hexagonal RbSiAsTe (P63mc)
functional: ML-DFT-HSE06
electronic polarisability: 19.3 Å³ per formula unit